Machine-learning estimates for real and hypothetical materials.

Formula & Symmetry & System & Theory & Remark & Result \\
\hline
trigonal MgAcPuO$_6$ & P$\bar{3}$1c & - & ML-r2SCAN & - & predicted electronic band gap 1.91 eV \\
orthorhombic Y$_4$Pd$_3$Pt & Pmm2 & - & ML-r2SCAN & - & E$_f$ -1.03 eV per atom \\
TiC (100) (Fm$\bar{3}$m)/BeF$_2$ (10$\bar{1}$1) (P3$_1$21) junction & - & - & ML-r2SCAN+rVV10 & this method failed a lab check & W$_{sep}$ 0.61 J/m2 \\
amorphous La48Sc26Hf26 oxynitride with 48% N & - & - & ML-r2SCAN+rVV10 & a learned potential made the glass & mass density ρ$_m$ 6.58 g cm⁻³ \\
orthorhombic CaCu$_5$Al$_7$ & Imm2 & - & ML-r2SCAN & - & E$_f$ -0.29 eV per atom \\
Sr5Ga2As6 & Pbam & - & ML-r2SCAN & - & r2SCAN electronic dielectric constant 10.0 \\
cubic BeAl$_2$S$_4$ & Fd$\bar{3}$m & - & ML-r2SCAN & - & electronic part of the relative permittivity (ε$_{el}$) 5.83 \\
HfSc on ZrO$_2$ & - & - & ML-r2SCAN & a learned potential made the glass & ideal work of separation with unrelaxed surfaces 4.75 J/m2 \\
In$_{0.5625}$Ga$_{0.4375}$As/Al$_{0.5625}$Ga$_{0.4375}$Sb on a (001) GaSb substrate & - & - & ML-HSE06 + SOC & this method failed a lab check & E$_v$(In$_{0.5625}$Ga$_{0.4375}$As) - E$_v$(Al$_{0.5625}$Ga$_{0.4375}$Sb) -0.20 eV \\
interface between Pd$_5$In$_3$ and c-BN (001) & - & - & ML-r2SCAN with HSE06 band edges & this method failed a lab check & n-type barrier height 3.38 eV \\
WN (0001) (P$\bar{6}$m2)/BaS (100) (Fm$\bar{3}$m) junction & - & - & ML-r2SCAN+rVV10 & this method failed a lab check & W$_{sep}$ 1.48 J/m2 \\
Cs2HgGa9Se9 & P-1 & - & ML-r2SCAN & - & predicted electronic band gap 1.51 eV \\
rhombohedral TlFe(AlO$_3$)$_2$ & R$\bar{3}$ & (10$\bar{1}$4) surface & an ML model of the study of adsorption in HSE06+D4 (starting from r2SCAN's structures) & - & adsorption energy E$_{ads}$ of NH$_3$ calculated using HSE06 with the D4 dispersion correction -1.64 eV \\
rhombohedral RbNdP$_4$Se$_4$S$_2$ & R3 & - & ML-r2SCAN+rVV10 & without LO-TO splitting & ω$_{max}$(Γ) 524 cm-1 \\
Hf$_3$Ge$_2$ (110) (P4/mbm)/MgO (100) (Fm$\bar{3}$m) junction & - & - & ML-r2SCAN+rVV10 & this method failed a lab check & W$_{sep}$ 1.17 J/m2 \\
rhombohedral SrIn$_2$P$_2$ & R$\bar{3}$m & bromine interstitial defect & an ML model of the study of a defect (r2SCAN, against HSE06's band edges) & further charges may be stable & energy of formation of the defect with the Fermi energy at the gap centre, in the growth limit that favours it 3.09 eV \\
Ge$_{16}$W$_{13.9}$Y$_{4.9}$O$_{33.9}$N$_{31.3}$ glass & - & - & ML-r2SCAN+rVV10 & a learned potential made the glass & Young's modulus 92 GPa \\
amorphous Hf75Zr17Al4Si4 oxynitride with 20% N & - & - & ML-r2SCAN+rVV10 & a learned potential made the glass & E$_{form}$ -3.24 eV per atom \\
monoclinic GaAsO$_4$ & P2$_1$/c & - & ML-r2SCAN+U and HSE06 & - & low-frequency dielectric constant 11.5 \\
tetragonal MoO(AsO$_4$) & P4/n & - & ML-r2SCAN+U & - & electron effective mass m* 2.42 mₑ \\
orthorhombic NaZnSnSb & P2$_1$2$_1$2$_1$ & (001) surface & ML-r2SCAN & - & ionization potential (IP) 3.80 eV \\
tetragonal CuAl$_2$ & I4/mmm & (103) surface & ML-r2SCAN & - & S adsorption energy (r2SCAN) -1.94 eV \\
Fdd2 Au2O3(110) on P63/mmc Al5C3N(0001) & - & - & ML-r2SCAN+rVV10 with HSE06 band edges & - & E$_v$(Au$_2$O$_3$) - E$_v$(Al$_5$C$_3$N) -0.57 eV \\
tetragonal Zr$_3$SnO$_8$ & I$\bar{4}$2m & (001) surface & ML-r2SCAN+rVV10 & - & ionization potential (IP) 7.52 eV \\